formula & symmetry & case & functional & remark & result \\
\hline
(1 1 2) tetragonal Ni2CaSi2 surface & I4/mmm & - & ML-r²SCAN & - & E_vac − E_F 4.02 eV \\
SrYAgTe3 & Cmcm & (130) surface, from the bulk band edges & ML-r²SCAN+rVV10 & - & IP 4.39 eV \\
Al3Tl2InGa2As8 & P1 & Si on Tl's site & ML-r²SCAN+rVV10 with HSE06 band edges & further charges may be stable & (+1/0) CTL above the VBM 1.16 eV \\
orthorhombic ScB14Ir7Pd8Au6 & Pmma & - & ML-r²SCAN & - & estimated VBM–CBM gap 0.00 eV \\
(1 0 0) tetragonal PdMn2Si7 surface & P-4m2 & - & ML-r²SCAN & - & E_surf 1.36 J m-2 \\
tetragonal BaCu2Sb4 & I41/amd & - & ML-r²SCAN & without LO-TO splitting & highest phonon wavenumber at q = 0 (without LO–TO splitting) 192 cm⁻¹ \\
tetragonal CuGa4InZnSc & P4/mmm & - & ML-r²SCAN & - & bulk modulus 80 GPa \\
BaTiO3/Ba0.5Sr0.5Zr0.75Sn0.25O3 on KSbO3(001) & - & - & an ML model of a dielectric-dependent hybrid+SOC & this method failed a lab check & barrier height for electrons going from the first layer to the second layer 2.07 eV \\